Estimated by a model fitted to DFT

zinc-blende GaP (F-43m), Sr on Ga's site next to Zr on Ga's site
functional: surrogate hybrid DFT (HSE06)
remark: shallow levels aren't counted
E(+1/0) - E_VBM: 0.02 eV